a-Sb<sub>24</sub>Se<sub>41</sub>S<sub>35</sub>; ML-r2SCAN+rVV10 (remark: a learned potential made the glass); mass per unit volume: 4.20 g cm⁻³